Compound	Space group	Case	Functional	Remark	Result
Ba₂HfSe₄	I4/mmm, No. 139	-	ML-r²SCAN+rVV10	-	shear modulus G 27.1 GPa
AlGaSb (50% Al)/AlAsSb (87.5% Sb) heterojunction on GaSb(001)	-	-	ML-HSE06 + spin-orbit coupling	this method failed a lab check	Ev(Al₀.₅Ga₀.₅Sb) - Ev(AlAs₀.₁₂₅Sb₀.₈₇₅) 0.30 eV
C10H12Se4	P21/c	-	ML-r²SCAN+rVV10	-	bulk modulus B0 10.9 GPa
WRh3 on diamond(110)	-	-	ML-r²SCAN	-	interface energy 4.33 J/m2
La₆PuO₁₂	R3̄, No. 148	-	ML-r²SCAN	-	hole mass 16.9 mₑ
LaGeSb	Cmcm, No. 63	(111)-oriented surface	ML-r²SCAN	-	surface energy 0.73 J/m2
NdAlO₃(101̄4) (R3̄c)/HfSe₂(0001) (P3̄m1)	-	-	ML-r²SCAN+rVV10	this method failed a lab check	work of interfacial separation 0.37 J/m2
TiSn/HfO₂ interface	-	-	ML-r²SCAN	a learned potential made the glass; this method failed a lab check	eWF 3.76 eV
ScGa on AlGaSb2(001)	-	-	ML-r²SCAN with HSE06 band edges	this method failed a lab check	n-SBH 0.36 eV
1L WSe₂ supported on IrO₂(110)	-	-	ML-r²SCAN+rVV10	-	work per unit area to rigidly separate the interface 0.52 J/m2
H₂₆PbC₁₈N₁₄O₁₁	Pmmm, No. 47	(111)-oriented surface, from the bulk band edges	ML-r²SCAN+rVV10	-	valence band maximum below the vacuum level 6.15 eV
La-terminated La₂SiO₅(010) with an Ag(001) overlayer	-	-	ML-r²SCAN+rVV10 with HSE06 band edges	-	n-SBH 2.52 eV
La₁₆Bi₁₆O₄₇Se	P1, No. 1	(13̄4)-oriented surface, from the bulk band edges	ML-r²SCAN	-	valence band maximum below the vacuum level 4.79 eV
NbN₆Zr	P4/mmm, No. 123	-	ML-r²SCAN	-	ΔHf -0.53 eV per atom
two-layer SrB₂Se₆	-	-	ML-r²SCAN+rVV10	this method failed a lab check	interlayer separation energy 0.353 J/m2
CaTiZn4Al4Ge4	P3m1	-	ML-r²SCAN	-	bulk modulus B0 76 GPa